Machine-learning estimates for possibly hypothetical materials (not calculations):

formula & symmetry & case & functional & remark & result \\
\hline
VCdAgTe$_{8}$Pd & P6$_{3}$/mmc, hexagonal & - & ML-r2SCAN+rVV10 & - & rigidity modulus 17 GPa \\
amorphous Y23Si49N20H8 at 3.221 g/cm³ & - & - & ML-r2SCAN+rVV10 & a learned potential made the glass & E$_{form}$ -0.4 eV per atom \\
TaAg15 & Cmmm & Ag and Ta on each other's sites, charge: 0 & ML-r2SCAN & - & formation energy of a close antisite pair 0.2 eV \\
junction between GaSb$_{0.4375}$As$_{0.5625}$ and In$_{0.25}$Al$_{0.5625}$Ga$_{0.1875}$As$_{0.375}$Sb$_{0.625}$ (substrate: GaAs(001)) & - & - & ML-HSE06 with spin–orbit coupling & this method failed a lab check & valence band step from the second layer to the first layer -0.1 eV \\